ML-r2SCAN+rVV10 with HSE06 band edges predicts that a S-on-Ge antisite in CoGeS3 (C2221) (growth conditions most conducive to defect formation) (remark: further charges may be stable) has a formation energy with Fermi level in mid gap of 2.45 eV.
ML-r2SCAN with HSE06 band edges gives an O-site vacancy in RbPrHP3O10 (P-1) (growth conditions most conducive to defect formation) (remark: further charges may be stable) a formation energy with Fermi level in mid gap of 2.03 eV.
ML-r2SCAN+rVV10 with HSE06 band edges gives Al on the Ge site in stannite-type Cu2CdGeTe4 (growth conditions most conducive to defect formation) (remark: further charges may be stable) a formation energy with Fermi level in mid gap of 0.13 eV.
ML-r2SCAN with HSE06 band edges predicts that interstitial O in CaTeO3 (calcium tellurite) (Pnma) (growth conditions most conducive to defect formation) (remark: further charges may be stable) has a formation energy with Fermi level in mid gap of 1.38 eV.
ML-r2SCAN+rVV10 with HSE06 band edges gives Cu on B's site in CuBTe2 (Pna21) (in the growth that favours it most) (remark: further charges may be stable) a formation energy with Fermi level in mid gap of -0.46 eV.
ML-r2SCAN+rVV10 with HSE06 band edges gives a Ba-on-In antisite in Ba3InSe4I (I4/mcm) (growth conditions most conducive to defect formation) (remark: further charges may be stable) a formation energy with Fermi level in mid gap of 2.66 eV.
an ML model of the study of a defect (r2SCAN+rVV10, against HSE06's band edges) gives interstitial Au in HgCdSe2 (P-4m2) (remark: further charges may be stable) a defect's formation energy in mid-gap, under the growth that favours it of 0.46 eV.
ML-r2SCAN+rVV10 with HSE06 band edges gives Br on the Se site in Tl2HfSe3 (P21/m) (growth conditions most conducive to defect formation) (remark: further charges may be stable) a formation energy with Fermi level in mid gap of 0.30 eV.